Formula	Symmetry	System	Theory	Remark	Result
KRbNaLaBr6	Cmce, orthorhombic	-	ML-r2SCAN+rVV10	-	ΔHf -2.05 eV atom⁻¹
KMgI3	P63/mmc, hexagonal	-	ML-r2SCAN+rVV10	-	ΔHf -1.37 eV atom⁻¹
Cs6PrLuAg2Se7	Pm, monoclinic	Va_Ag	ML-DD-RSH-CAM	further charges may be stable; 4f levels left out	charge-state transition level (-/0) referenced to the VBM 0.79 eV
TlGaF6	R-3, rhombohedral	-	ML-r2SCAN	without LO-TO splitting	highest optical phonon frequency at Γ 583 cm⁻¹
Hf3GeC	Cmcm, orthorhombic	-	ML-r2SCAN	-	incompressibility 167 GPa
MgBeGeO4	Pnma, orthorhombic	(011)-oriented surface	ML-r2SCAN	-	ionization potential (IP) 6.59 eV
Ta2B on CdSe(0001)	-	-	ML-r2SCAN	-	interface energy 1.00 J/m²
Be2SiON2	P63mc, hexagonal	O_Si	ML-DD-RSH-CAM	further charges may be stable	charge-state transition level (0/+) referenced to the VBM 2.61 eV
Mg5Te4Se	R3m, rhombohedral	-	ML-r2SCAN+rVV10	without LO-TO splitting	highest optical phonon frequency at Γ 311 cm⁻¹
SrRuO3	Pm-3m	(111) surface	ML-r2SCAN+rVV10	-	E_surf 1.72 J/m²
Nd3O3(PO4)	C2/m	-	ML-r2SCAN	-	effective mass of a hole (m*h) 4.1 m0
HfSi2/ZnS(001) Schottky contact	-	-	ML-r2SCAN	-	interface energy -0.16 J/m²
Mg3ZnCd2Se6	Cc, monoclinic	-	ML-r2SCAN+rVV10	-	predicted band gap 2.19 eV
BiOI(001)/Bi2Te3(0001) heterojunction, lattice match 2	-	-	ML-r2SCAN+rVV10 with HSE06 band edges	-	ΔEv (film relative to the substrate) -1.60 eV
Au2O(SeO3)2	Pba2, orthorhombic	F_O	ML-r2SCAN+rVV10 with HSE06 band edges	further charges may be stable	charge-state transition level (0/+) referenced to the VBM 1.68 eV
amorphous 76Y2O3–24Ta2O5 (mol%)	-	-	ML-r2SCAN+rVV10	a learned potential made the glass	tensile modulus 113 GPa
CuGaOS	P21/c	interstitial H	an ML model of the study of a defect (r2SCAN, against HSE06's band edges)	further charges may be stable	E_f(defect) at EF = (EV + EC)/2 for the most favorable chemical potentials 1.41 eV
Ti3CrN	Pm-3m, cubic	Va_N (q = 0), N-rich growth conditions	ML-r2SCAN	-	formation energy E_f 4.53 eV
Sr2GeSe4(010) with a Ta2Se(001) overlayer, lattice match 3	-	-	ML-r2SCAN+rVV10 with HSE06 band edges	this method failed a lab check	Schottky barrier Φn 1.52 eV
BaSc6Ni6Sn9	Amm2, orthorhombic	-	ML-r2SCAN	-	ħω_p 2.72 eV
RuO2/Ge(111) Schottky contact	-	-	ML-r2SCAN	-	interface energy -1.75 J/m²
AgInGa4S8	C2, monoclinic	-	ML-r2SCAN+rVV10	-	incompressibility 45.4 GPa
SbTa3O10	P-4m2, tetragonal	-	ML-r2SCAN+rVV10	-	effective mass of electrons 0.82 m0
amorphous 44.9Al2O3–42.1La2O3–13.1GeO2 (mol%)	-	-	ML-r2SCAN+rVV10	a learned potential made the glass	tensile modulus 93 GPa